These calculated values have been blurred a little, so none is exact

monoclinic HfO2, Mg_Hf-Sc_Hf pair / approximate HSE06 (remark: the host may rearrange around Mg_Hf–Sc_Hf(+2); the host may rearrange around Mg_Hf(+1); the host may rearrange around Sc_Hf(+1)) / binding energy (positive if they attract) (Mg_Hf(+1) + Sc_Hf(+1) → Mg_Hf–Sc_Hf(+2)): 0.53 eV